Ca3SeS2 (space group P-3m1), interstitial Se, in the growth that favours it most by ML-r2SCAN with HSE06 band edges (remark: further charges may be stable) → formation energy E_f of the defect with charge +2 for a Fermi level at the top of the valence band 1.9 eV
Ba2Sb2Te5 (space group P2/m) by ML-DFT-r2SCAN → ω_LO,max at Γ 168 1/cm
Hf4Nb3Cr16W (space group Pmmm) by ML-DFT-r2SCAN → imaginary dielectric function ε_2 (interband only) at 5 eV 12
SrSc2Zn (space group P4/mmm) by ML-DFT-r2SCAN → reflectance R(λ_dip) 45 %
SrAg2Sn2 (space group I4/mmm), neutral Sn vacancy, Sn-rich by ML-DFT-r2SCAN → total magnetic moment change ΔM 0.0 μB
Y2Ni8Ag3Au2 (space group R3) by ML-DFT-r2SCAN → 400–700 nm absorption cross section per volume of a sphere in water in the small-particle limit 18 μm²/μm³
PbTiO4 (space group I41/a) by ML-r2SCAN+rVV10 shifted to the HSE06 gap → birefringence at 589 nm 0.16
interface between ZrSi and AlN(10-10) by ML-r2SCAN with HSE06 band edges (remark: this method failed a lab check) → hole injection barrier 3.2 eV
CsIBr2 (space group R-3m) by ML-r2SCAN with spin–orbit coupling → valence-band linear Rashba/Dresselhaus spin-splitting coefficient 0.000 eV Å
HfFeC (space group C2/m) by ML-DFT-PBEsol → volume 12 Å³/atom
amorphous Sb29Se29Te42 by ML-r2SCAN+rVV10 (remark: a learned potential made the glass) → mean number of nearest neighbours 3
K4I3Br (space group Cmmm) by ML-r2SCAN with spin–orbit coupling → valence-band linear Rashba/Dresselhaus spin-splitting coefficient 0.000 eV Å